1. cubic Ag2 Ba2 Hg3 Te6 (No. 216), In substitutional on Te, defect formation energy minimized over growth conditions: ML-r²SCAN+rVV10 with HSE06 band edges (remark: further charges may be stable) formation energy with Fermi level in mid gap 1.90 eV
2. Al4SiC4 (P63mc), interstitial H, in the growth that favours it most: ML-r²SCAN with HSE06 band edges (remark: further charges may be stable) formation energy with Fermi level in mid gap 1.19 eV